Throughout this document, values are a machine-learned model's estimates of what the named functional would produce, not calculations or measurements. Some random noise has been added.

ML-estimated HSE06 puts the neutral complex binding energy for interstitial Ni captured by the V_As defect in zinc-blende BAs at 4.04 eV.
The predicted pairwise binding energy for Y2O3 containing Al at a site normally held by Y and one Li atom in an interstitial position as nearest neighbours (remark: all defects neutral), using ML-estimated HSE06, is 1.3 eV.
The ML-estimated HSE06 data give the binding energy (separated minus paired, all defects neutral) for N substituting for As immediately neighbouring the Si_As substitutional defect in zinc-blende GaAs as -0.1 eV.
For β-Si3N4 with the Ta interstitial sitting right next to an extra vanadium atom between lattice sites, the defect-pair binding energy (all species neutral, positive for attraction) at the ML-estimated HSE06 level of theory is about 1.87 eV.
The short answer is that the ML-estimated HSE06 neutral-pair binding energy for Hf substituting for Si and a single C vacancy on neighbouring sites in 4H-SiC is 1.66 eV.
